Compound & Space group & Method & Colour CIELAB (L*) \\
\hline
Cu$_{5}$Rh$_{7}$Y & Imm2, orthorhombic & ML-r2SCAN meta-GGA & 84.7 \\